## Al4As3P (P-43m)
ML-r²SCAN results
static dielectric constant: 10

## AlZn4Co4Pd2 (P2)
ML-r²SCAN results
bulk modulus: 153 GPa